Surrogate-model predictions

Compound & Functional & Remark & Result \\
\hline
trigonal CaI$_{2}$(0001)/zinc-blende AlSb(111)A stack & ML-estimated r2SCAN+rVV10 & - & interface separation energy 0.18 J/m^2 \\
chalcopyrite CuInTe$_{2}$(110)/rhombohedral KSmS$_{2}$(10-14) stack & ML-estimated r2SCAN+rVV10 & - & interface separation energy 0.43 J/m^2 \\
Fm-3m Pt(110) on I41/a AgTcO4(112) & ML-estimated r2SCAN+rVV10 & this method failed a lab check: work of separation & interface separation energy 1.32 J/m^2 \\
rhombohedral SrSn$_{2}$As$_{2}$(0001)/rhombohedral IrF$_{3}$(0001) stack & ML-estimated r2SCAN+rVV10 & this method failed a lab check: work of separation & interface separation energy 1.84 J/m^2 \\
P4/mmm NbIr(101) on I-42m Cu2ZnGeSe4(101) & ML-estimated r2SCAN+rVV10 & this method failed a lab check: work of separation & interface separation energy 2.37 J/m^2 \\
cubic YPd$_{3}$(100)/cubic SrPd$_{2}$(110) stack & ML-estimated r2SCAN+rVV10 & - & interface separation energy 2.65 J/m^2 \\
Pnma NdBO3(011) on P42/mnm MnF2(101) & ML-estimated r2SCAN+rVV10 & - & interface separation energy 1.02 J/m^2 \\
P63/mcm Hf5Si3(10-10) on F-43m CuCl(110) & ML-estimated r2SCAN+rVV10 & this method failed a lab check: work of separation & interface separation energy 2.55 J/m^2 \\
interface between TiAl(101) and LiTaO$_{3}$(10−10) & ML-estimated r2SCAN+rVV10 & this method failed a lab check: a work of adhesion's change between two substrates & work of interfacial separation per unit area 2.04 J/m^2 \\
orthorhombic Cu$_{3}$Ge(001)/rhombohedral GaBO$_{3}$(10-11) stack & ML-estimated r2SCAN+rVV10 & this method failed a lab check: work of separation & interface separation energy 0.65 J/m^2 \\
413 MAX phase AlTi$_{4}$N$_{3}$(0001)/hexagonal Dy(10-10) stack & ML-estimated r2SCAN+rVV10 & - & interface separation energy 2.88 J/m^2 \\
γ-Bi$_{2}$MoO$_{6}$(110)/tetragonal BaCu$_{2}$O$_{2}$(001) stack & ML-estimated r2SCAN+rVV10 & - & interface separation energy 1.15 J/m^2 \\
interface between Sc(0001) and HfGeO$_{4}$(001) & ML-estimated r2SCAN+rVV10 & this method failed a lab check: a work of adhesion's change between two substrates & work of interfacial separation per unit area 4 J/m^2 \\
orthorhombic ZrSi(010)/fcc Pt(100) stack & ML-estimated r2SCAN+rVV10 & - & interface separation energy 5.07 J/m^2 \\
Cu3Au-type PaIr$_{3}$(100)/tetragonal BaMoO$_{4}$(101) stack & ML-estimated r2SCAN+rVV10 & this method failed a lab check: work of separation & interface separation energy 1.14 J/m^2 \\
interface between Ce(111) and TaSi$_{2}$(0001) & ML-estimated r2SCAN+rVV10 & this method has passed no lab check, and failed one on pairs that react & work of interfacial separation per unit area 3.26 J/m^2 \\
hexagonal Nb$_{3}$Se$_{4}$(10-10)/cubic LaTe(100) stack & ML-estimated r2SCAN+rVV10 & - & interface separation energy 1.03 J/m^2 \\
Fm-3m NiSi2(110) on I41/amd TiO2(101) & ML-estimated r2SCAN+rVV10 & this method failed a lab check: work of separation & interface separation energy 0.73 J/m^2 \\
orthorhombic PtGe(001)/cubic Nb$_{3}$Ge(100) stack & ML-estimated r2SCAN+rVV10 & - & interface separation energy 3.45 J/m^2 \\
CaCu5-type ThIr$_{5}$(0001)/cubic BaO(100) stack & ML-estimated r2SCAN+rVV10 & this method failed a lab check: work of separation & interface separation energy 1.46 J/m^2 \\
tetragonal Nb$_{5}$Si$_{3}$(110)/cubic Rb$_{2}$Se(110) stack & ML-estimated r2SCAN+rVV10 & this method failed a lab check: work of separation & interface separation energy 0.98 J/m^2 \\
Cmc21 Bi2SiO5(110) on R-3m Cs2O(10-14) & ML-estimated r2SCAN+rVV10 & - & interface separation energy 0.78 J/m^2 \\
cubic TaC(100)/rhombohedral Sb$_{2}$Te$_{3}$(0001) stack & ML-estimated r2SCAN+rVV10 & this method failed a lab check: work of separation & interface separation energy 0.69 J/m^2 \\
cubic ThN(100)/cubic SrZrO$_{3}$(100) stack & ML-estimated r2SCAN+rVV10 & this method failed a lab check: work of separation & interface separation energy 1.66 J/m^2 \\